Within ML-r2SCAN+rVV10 with HSE06 band edges, I41/amd TiO2(112) on Fm-3m NaBr(100) is found to have a VBO (TiO₂ relative to NaBr) of -1.3 eV.

Within ML-r2SCAN+rVV10 with HSE06 band edges, BaBr₂(100) on MgB₄(001), fit 2 is found to have a VBO (BaBr₂ relative to MgB₄) of -3.2 eV.

BP(100) on CsPbF₃(100) was studied in ML-r2SCAN+rVV10 with HSE06 band edges, where its VBO (BP relative to CsPbF₃) equals -0.3 eV.

Within ML-r2SCAN+rVV10 with HSE06 band edges, rhombohedral LaAlO₃(112̄0) on ZrSiO₄(110) is found to have a VBO (LaAlO₃ relative to ZrSiO₄) of 0.6 eV.

Within ML-r2SCAN+rVV10 with HSE06 band edges, CaF₂(110) on Ca₃SiO(001) is found to have a VBO (CaF₂ relative to Ca₃SiO) of -7.2 eV.

Within ML-r2SCAN+rVV10 with HSE06 band edges, KPrS₂(0001) on Si(100), fit 4 (remark: 4f levels left out) is found to have a VBO (KPrS₂ relative to Si) of -0.2 eV.

Within ML-r2SCAN+rVV10 with HSE06 band edges, ZrS₂(0001) on Bi₂S₃(100) is found to have a VBO (ZrS₂ relative to Bi₂S₃) of -0.8 eV.

KBr(100) on InTaO₄(110) was studied in ML-r2SCAN+rVV10 with HSE06 band edges, where its VBO (KBr relative to InTaO₄) equals 0.6 eV.

AlGaAs₂(100) [zincblende (110)] on CuGaS₂(103) was studied in ML-r2SCAN+rVV10 with HSE06 band edges, where its VBO (AlGaAs₂ relative to CuGaS₂) equals 0.3 eV.

ZnTe(100) on CdSnP₂(101) was studied in ML-r2SCAN+rVV10 with HSE06 band edges, where its VBO (ZnTe relative to CdSnP₂) equals 0.3 eV.

Within ML-r2SCAN+rVV10 with HSE06 band edges, Sr₂TiO₄(001) on Li₂CN₂(101) is found to have a VBO (Sr₂TiO₄ relative to Li₂CN₂) of -0.3 eV.

Within ML-r2SCAN+rVV10 with HSE06 band edges, GaAs(100) on SiC(110) [F4̄3m] is found to have a VBO (GaAs relative to SiC) of 1.1 eV.

LaCuOS(001) on TlBr(100) was studied in ML-r2SCAN+rVV10 with HSE06 band edges, where its VBO (LaCuOS relative to TlBr) equals 1.0 eV.

P4/nmm SnO(001) on P63/mmc WSe2(0001) was studied in ML-r2SCAN+rVV10 with HSE06 band edges, where its VBO (SnO relative to WSe₂) equals 0.6 eV.

Within ML-r2SCAN+rVV10 with HSE06 band edges, SrCN₂(011̄2) on CaZrO₃(001) is found to have a VBO (SrCN₂ relative to CaZrO₃) of 1.0 eV.

Fm-3m Li3Sb(100) on P63mc ZnO(10-10) was studied in ML-r2SCAN+rVV10 with HSE06 band edges, where its VBO (Li₃Sb relative to ZnO) equals 2.8 eV.